Learned estimates of DFT results

Ga (Im-3m, cubic), dilute solid solution of palladium by ML-DFT-r2SCAN -> solution energy relative to the elemental solute -1.04 eV
Co (I-43m, cubic), dilute solid solution of zirconium by ML-DFT-r2SCAN -> solution energy relative to the elemental solute 0.06 eV
Mg (P63/mmc, hexagonal), dilute solid solution of cobalt by ML-DFT-r2SCAN -> solution energy relative to the elemental solute 0.84 eV
Bi (Cmce, orthorhombic), dilute solid solution of tungsten by ML-r²SCAN+rVV10 -> solution energy relative to the elemental solute 3.47 eV
bcc Ta, dilute solid solution of molybdenum by ML-DFT-r2SCAN -> solution energy relative to the elemental solute -0.34 eV
Mo, dilute solid solution of tin by ML-DFT-r2SCAN -> solution energy relative to the elemental solute 0.58 eV
Pd, dilute solid solution of cobalt by ML-DFT-r2SCAN -> solution energy relative to the elemental solute -0.13 eV